Crystal & Space group & Case & Functional & Remark & Result \\
\hline
orthorhombic Ba₃Mg₄AuO₈ & Pnma, No. 62 & - & ML-HSE06 & - & ε∞ 4.0 \\
orthorhombic As₄Ti₃O₁₂ & Pnnm, No. 58 & - & ML-HSE06 & - & predicted energy band gap 3.5 eV \\
glassy Ta-Al-O-N (cation ratio Ta:Al = 50:50, N/(N+O) = 0.34) & - & - & an ML model of a learned potential & - & mass density 5.9 g/cm^3 \\
rhombohedral NiSc₇S₆ & R3̄, No. 148 & - & ML-r2SCAN & - & modulus of rigidity 61 GPa \\
triclinic C₆H₇N₃OS & P1̄, No. 2 & substitutional F impurity at the O site (F_O) & an ML model of the study of a defect (r2SCAN, against HSE06's band edges) & further charges may be stable & formation energy of the defect with the Fermi level at mid-gap, under growth conditions that favour it 1.6 eV \\
amorphous La64Ir36 oxynitride with 31% N & - & - & ML-r2SCAN+rVV10 & a learned potential made the glass & formation energy relative to the pure elements -2.5 eV/atom \\
Co2MnSn & Fm-3m & (311) surface & ML-r2SCAN & - & surface energy 1.9 J/m² \\
orthorhombic Y₅O₇ & Pbam, No. 55 & - & ML-r2SCAN & - & predicted energy band gap 0.0 eV \\